Q: What does ML-r2SCAN+rVV10 with HSE06 band edges give for the Po_Sb defect in Ag2Sb6Se9S6 in C2/c (remark: further charges may be stable)?
A: The (+/0) CTL above the VBM is 0.6 eV.

Q: What does ML-r2SCAN with HSE06 band edges give for the Vac_Zr defect in Ba2ZrTiO6 in P4mm (remark: further charges may be stable)?
A: The (+/0) CTL above the VBM is 1.0 eV.